Ge$_2$As$_2$S$_7$ (Pc), (010) facet by ML-r²SCAN+rVV10 -> surface energy 0.2 J/m2
AuSbAs (P-6m2), (0001) facet by ML-r²SCAN -> surface energy 0.3 J/m2
β-Al$_{1.25}$Ga$_{0.75}$O$_3$/β-Al$_{1.5}$Ga$_{0.5}$O$_3$ heterostructure on a (−201) β-Ga$_2$O$_3$ substrate by an ML model of a dielectric-dependent hybrid + spin-orbit coupling (remark: this method failed a lab check) -> hole barrier from the first layer into the second 0.1 eV
Y5Ta2Sn2SbS8 (Immm) by ML-r²SCAN, from the Fermi surface -> mean plasma frequency 3.4 eV
film of SrBi$_2$Ta$_2$O$_9$(100) (Cmc2$_1$) on Sr$_2$Ta$_2$O$_7$(010) (Cmcm) by ML-r²SCAN+rVV10 with HSE06 band edges -> valence offset (film less substrate) 0.2 eV
Ti$_4$TaBi$_2$ (I4/mcm), (110) facet by an ML model of the study of adsorption in HSE06+D4 (starting from r²SCAN+rVV10's structures) -> adsorption energy of S by HSE06+D4 -3.3 eV
K$_8$LaScNb$_{10}$O$_{30}$ (P-62m) by ML-HSE -> predicted band gap 0.0 eV
Cu$_3$Au(111) deposited on HfO$_2$(210) (polar orthorhombic hafnia type) by ML-r²SCAN+rVV10 with HSE06 band edges -> electron barrier 2.8 eV